Machine-learning estimates, not calculations

Pm-3m PrB₆(111) on Im-3m Li(110)
functional: ML-predicted r2SCAN+rVV10
ideal work of separation: 1.6 J m⁻²

R-3c InF₃(0001) on P2₁/m In₆S₇(001)
functional: ML-predicted r2SCAN+rVV10
ideal work of separation: 0.4 J m⁻²

P6/mmm HfB₂(0001) on I4/mcm Ni₂B(110)
functional: ML-predicted r2SCAN+rVV10
ideal work of separation: 5.3 J m⁻²

Pm-3m PdCu₃(110) on P6₃mc AlN(11-20)
functional: ML-predicted r2SCAN+rVV10
remark: this method failed a lab check: work of separation
ideal work of separation: 2.1 J m⁻²

interface between TiN(001) and LiGaO₂(100)
functional: ML-predicted r2SCAN+rVV10
remark: this method failed a lab check: a work of adhesion's change between two substrates
ideal work of separation: 1.7 J m⁻²

Fm-3m PtSn2(110) on Fm-3m ZrO2(111)
functional: ML-predicted r2SCAN+rVV10
remark: this method failed a lab check: work of separation
ideal work of separation: 0.4 J m⁻²

Pm-3m RuAl(110) on Cmcm SnSe(010)
functional: ML-predicted r2SCAN+rVV10
remark: this method failed a lab check: work of separation
ideal work of separation: 1.5 J m⁻²

I4/mcm Cr₅B₃(101) on P4/mmm FePt(100)
functional: ML-predicted r2SCAN+rVV10
ideal work of separation: 5.1 J m⁻²

Pm-3m Ti3InN(100) on Im-3m Mo(110)
functional: ML-predicted r2SCAN+rVV10
ideal work of separation: 4.2 J m⁻²

Pm-3m NdCd(110) on P4₂/mnm TiO₂(101)
functional: ML-predicted r2SCAN+rVV10
remark: this method failed a lab check: work of separation
ideal work of separation: 1.8 J m⁻²

I4/mmm TiAl3(112) on Pm-3m VTc(110)
functional: ML-predicted r2SCAN+rVV10
ideal work of separation: 4.7 J m⁻²

Pnma SnSe(100) on R3c BiAlO₃(11-20)
functional: ML-predicted r2SCAN+rVV10
ideal work of separation: 0.7 J m⁻²

Cmmm Ta₅B₆(010) on Fm-3m YH₂(111)
functional: ML-predicted r2SCAN+rVV10
ideal work of separation: 2.8 J m⁻²

P43212 Cu2S(101) on Fm-3m Li2S(110)
functional: ML-predicted r2SCAN+rVV10
ideal work of separation: 0.6 J m⁻²

Fm-3m Ni(110) on P4₂/mnm MoO₂(100)
functional: ML-predicted r2SCAN+rVV10
ideal work of separation: 1.6 J m⁻²

Fm-3m Co(110) on Pbam Ti₉Se₂(100)
functional: ML-predicted r2SCAN+rVV10
ideal work of separation: 4.9 J m⁻²

P-3m1 BaMg2As2(0001) on R-3m NaYS2(0001)
functional: ML-predicted r2SCAN+rVV10
ideal work of separation: 0.5 J m⁻²

Pm-3m FeNi₃(111) on P4/mmm Ba₂Nb₅O₉(001)
functional: ML-predicted r2SCAN+rVV10
ideal work of separation: 2 J m⁻²

P-6m2 ZrTe(11-20) on I-42m Ag2BaGeS4(100)
functional: ML-predicted r2SCAN+rVV10
remark: this method failed a lab check: work of separation
ideal work of separation: 0.9 J m⁻²

C2/m Al2O3(100) on I41/a BaMoO4(001)
functional: ML-predicted r2SCAN+rVV10
ideal work of separation: 0.8 J m⁻²

P63/mmc ZrNi3(10-10) on Pm-3m LaPd3(111)
functional: ML-predicted r2SCAN+rVV10
ideal work of separation: 3.3 J m⁻²

P-3m1 TiTe₂(0001) on I-42d CuGaS₂(110)
functional: ML-predicted r2SCAN+rVV10
remark: this method failed a lab check: work of separation
ideal work of separation: 0.2 J m⁻²

Pm-3m LaPd₃(110) on I4₁md NbP(101)
functional: ML-predicted r2SCAN+rVV10
ideal work of separation: 3.3 J m⁻²

P42/mnm MoO2(001) on Fm-3m SrTe(100)
functional: ML-predicted r2SCAN+rVV10
remark: this method failed a lab check: work of separation
ideal work of separation: 1.2 J m⁻²

Ia-3 Dy₂O₃(110) on P-43m Cu₃VSe₄(110)
functional: ML-predicted r2SCAN+rVV10
ideal work of separation: 0.9 J m⁻²

Pm-3m LuMg(100) on Pm-3m YAg(111)
functional: ML-predicted r2SCAN+rVV10
ideal work of separation: 2.4 J m⁻²

Im-3m Ta(111) on Fm-3m Fe₃Al(110)
functional: ML-predicted r2SCAN+rVV10
ideal work of separation: 4.2 J m⁻²

interface between Pd(001) and Sr₂TiO₄(001)
functional: ML-predicted r2SCAN+rVV10
remark: this method failed a lab check: a work of adhesion's change between two substrates
ideal work of separation: 1.2 J m⁻²

Im-3m W(111) on Fm-3m Cu(110)
functional: ML-predicted r2SCAN+rVV10
ideal work of separation: 4.2 J m⁻²

I-42d CuGaSe2(110) on Fm-3m CaS(100)
functional: ML-predicted r2SCAN+rVV10
ideal work of separation: 0.6 J m⁻²

P-42₁c Pd₄S(100) on P-4m2 AlGaAs₂(100) [zincblende (110)]
functional: ML-predicted r2SCAN+rVV10
remark: this method failed a lab check: work of separation
ideal work of separation: 2.3 J m⁻²

Fd-3m Bi₂Ir₂O₇(110) on P2/c ScNbO₄(110)
functional: ML-predicted r2SCAN+rVV10
remark: this method failed a lab check: work of separation
ideal work of separation: 2.5 J m⁻²